Machine-learning estimates, not calculations

Calculations on P63/mmc Cd(10-11) on an I4/mmm La2O2Te(103) substrate with ML-estimated r2SCAN+rVV10 (remark: this method failed a lab check: work of separation) yield an ideal work of separation of 0.7 J/m2.
Calculations on P63/mmc PtSb(10-10) on a P-4m2 InGaP2(100) [zincblende (110)] substrate with ML-estimated r2SCAN+rVV10 (remark: this method failed a lab check: work of separation) yield an ideal work of separation of 1.42 J/m2.
Calculations on C2/m TiO(001) on P42/mnm RuO2(100) with ML-estimated r2SCAN+rVV10 yield an ideal work of separation of 5.01 J/m2.
Calculations on Ag(001)/ε-TaN-structured TaN(10−11) with ML-estimated r2SCAN+rVV10 (remark: this method has passed no lab check, and failed one on pairs that react) yield an ideal work of separation of 2.02 J/m2.
Calculations on P63/mmc Zr(0001) on a R-3 SbI3(0001) substrate with ML-estimated r2SCAN+rVV10 (remark: this method failed a lab check: work of separation) yield an ideal work of separation of 1.86 J/m2.
With ML-estimated r2SCAN+rVV10, we obtain for P42/mnm TaO2(100) on a Pca21 ZrO2(210) substrate (remark: this method failed a lab check: work of separation) an ideal work of separation of 2.17 J/m2.
With ML-estimated r2SCAN+rVV10, we obtain for F-43m ZnTe(110) on Fm-3m GeTe(100) an ideal work of separation of 0.43 J/m2.
Calculations on I41md NbP(001) on F-43m CuI(110) with ML-estimated r2SCAN+rVV10 (remark: this method failed a lab check: work of separation) yield an ideal work of separation of 1.86 J/m2.
Calculations on Pm-3m BaSnO3(110) on a P4/nmm CaHI(001) substrate with ML-estimated r2SCAN+rVV10 yield an ideal work of separation of 0.32 J/m2.
Calculations on P6/mmm LaGa2(0001) on a P63/mmc AuSn(0001) substrate with ML-estimated r2SCAN+rVV10 yield an ideal work of separation of 3.1 J/m2.
Calculations on I-42d ZnSnP2(100) on an I-4 Cu2ZnSnSe4(100) substrate with ML-estimated r2SCAN+rVV10 yield an ideal work of separation of 1.4 J/m2.
With ML-estimated r2SCAN+rVV10, we obtain for Fm-3m DyH2(111) on Pm-3m VIr3(111) an ideal work of separation of 3.16 J/m2.